NaGa2AsS2 (No. 119), antisite Ga on the Na sublattice (GaNa) | ML-r2SCAN+rVV10 with HSE06 band edges (remark: further charges may be stable) | transition level above valence band (+1/0) 1.37 eV
barytocalcite BaCa(CO3)2, N-for-O substitution (NO) | ML-DFT-HSE06 (remark: further charges may be stable) | transition level above valence band (+1/0) 0.81 eV